Predictions of a model fitted to DFT for real and hypothetical materials (not simulated directly)

Calculations on manganese on the scandium site (Mn_Sc) in triclinic SrSc2Se4O12 in P-1 (in the growth environment that most promotes this defect) with ML-r²SCAN with HSE06 band edges (remark: further charges may be stable) yield a formation energy with Fermi level in mid gap of 0.14 eV.

Calculations on Si0.74Ti0.26O1.8N0.14 glass with ML-r²SCAN with HSE06's shift (remark: a learned potential made the glass; this method failed a lab check) yield an estimated Tauc gap of 4.38 eV.

With ML-r²SCAN+rVV10, we obtain for (N2H6)(C2O2N8) in R32 an electron effective mass of 6.3 electron masses.

Calculations on Ga34Ge8S58 glass (at.%) with ML-HSE (remark: a learned potential made the glass) yield an estimated gap without tail states of 2.95 eV.